Calculated results with some random noise added

- hexagonal GaN, C on the N site neighboring Ca on the Ga site: approximate HSE06 hybrid DFT transition level (2+/−) above E_v 1.13 eV
- low quartz (SiO₂), B on the Si site neighboring Ge on the Si site: approximate HSE06 hybrid DFT (remark: the host may rearrange around B_Si–Ge_Si(-3); some electrons of B_Si–Ge_Si(-3) may be the host's own; B_Si–Ge_Si(-3) may not be converged) transition level (−/3−) above E_v 7.27 eV
- rhombohedral LaAlO₃, Sr on the La site neighboring a La vacancy defect: approximate HSE06 hybrid DFT transition level (3−/4−) above E_v 1.07 eV
- zinc-blende SiGe, P on the Ge site neighboring a Si vacancy defect, ordered alloy phase: approximate HSE06 hybrid DFT (remark: at or just beyond a band edge in HSE06) triple acceptor level (2−/3−) above E_v 0.71 eV